Estimates, from a fitted model

# ML-estimated average atomic volume [Å³]
Li3K3SiGe12O29: 12.7
Ce2GaN3: 14.6
RbCrF3: 15.3
ScAgC2O6: 11.4
NiSi0.99B0.01: 12.0
Sr0.2Ba0.8Cl2O8: 13.9
KGaH9C2I: 14.1
Si8H7NClOF: 15.5
PtInSe: 21
RuOF2: 12.1
Li3YbBi2: 23
PbTi(VO4)2: 13.7
Ca2V3HO9: 11.7
Li0.072Na0.528Ba0.1Nb0.9Te0.4O3: 14.2
Sr2O3: 15.4
Rb3YSe3O12: 17.4